All values below are estimates from a machine-learned model of what the named method would give, not calculations or measurements. Some random noise has been added.

If you need the binding energy (neutral pair relative to its separate neutral parts, positive if bound) for a complex of the Zr_N substitutional defect and a vacancy on the N sublattice at nearest-neighbour separation in Si2N2O, ML-predicted HSE06 gives about 2.4 eV.
Applied to the N_i defect and C on the O sublattice on neighbouring sites in HfO2 (Pca21), ML-predicted HSE06 gives the pair binding strength (energy by which the neutral pair lies below its separate neutral constituents) as 4.6 eV.
For fluorite CeO2 containing Cu at an interstitial site and F occupying one O site as nearest neighbours, the neutral binding energy (referenced to the two isolated neutral defects, positive if pairing is favoured) expected from ML-predicted HSE06 is about 0.7 eV.
Note that the ML-predicted HSE06 defect-pair binding energy for a single O atom replacing S and substitutional Si on the S site side by side in zinc-blende ZnS (remark: all defects neutral) is about 0.36 eV.
Checked the ML-predicted HSE06 complex binding energy (sum of the two neutral formation energies minus that of the neutral pair) for Zn occupying one W site as a nearest neighbour of the W vacancy in bulk 2H-WS2 and got 0.29 eV.
Turning to one F atom in place of a host O atom directly beside a single Ta interstitial in Cu2O, the ML-predicted HSE06 pair binding energy (neutral charge states, negative if unbound) amounts to 0.61 eV.
